Approximate values from a learned model (not first-principles results):

- BiSc3S6 (Pmn21, orthorhombic): ML-r2SCAN+rVV10 D_calc 4.12 g/cc